- β-Ga₂O₃(001) with a FeSn overlayer: ML-r²SCAN specific interfacial energy 1.70 J m⁻²
- rhombohedral LiLa₂FeO₆ [R3̄, No. 148]: ML-HSE06 electronic dielectric constant 5.68
- triclinic Ag₂MoSiO₆ [P1̄, No. 2]: ML-r2SCAN+rVV10 predicted energy gap 1.82 eV
- monoclinic KDy₂TaO₆ [P2₁, No. 4]: ML-r²SCAN (remark: 4f levels left out) predicted energy gap 4.64 eV
- R3̄m SrCN₂(011̄2)/Pm3̄m SrTiO₃(100) heterostructure: ML-r2SCAN+rVV10 with HSE06 band edges ΔEv (film relative to the substrate) 0.75 eV
- monolayer PdS2 on IrTe2: ML-r2SCAN+rVV10 unrelaxed work of separation W_sep 0.31 J m⁻²
- TaNb6Ag [Pm-3], (100) surface: ML-r²SCAN specific surface energy 2.33 J m⁻²
- trigonal Ac₄Sr₃O₉ [P3̄m1, No. 164]: ML-HSE06 predicted energy gap 4.33 eV
- monoclinic SrFeAlTiC₂ [P2₁/m, No. 11]: ML-PBEsol rigidity modulus 58 GPa
- orthorhombic Sm₃In₃Ga₆Cu₃Pt₂ [Cmcm, No. 63]: ML-r2SCAN, quasi-harmonic to first order r2SCAN-calculated average linear thermal expansivity at T = 300 K 14.2 ppm/°C
- tetragonal B₂SnS₄(110) [I422, No. 97]: ML-r²SCAN E_vac − E_VBM 5.61 eV
- a-Ge₃₅Se₅₀Si₉Te₆: ML-r2SCAN+D3 (remark: a learned potential made the glass) predicted electronic gap not counting tail states 1.59 eV
- Ca3Ga3Fe4Ni5 [P2/m]: ML-r²SCAN formation energy -0.21 eV/atom
- Fd3̄m MgAl₂O₄(100)/Pnma GdScO₃(100) heterostructure: ML-r2SCAN+rVV10 with HSE06 band edges (remark: 4f levels left out) ΔEv (film relative to the substrate) -0.69 eV
- Fm3̄m YH₂(111)/P3₂21 SiO₂(011̄1) interface: ML-r2SCAN+rVV10 with HSE06 band edges (remark: this method failed a lab check) n-type Schottky barrier 2.37 eV
- PdSb4 [P21/c]: ML-r²SCAN predicted energy gap 0.00 eV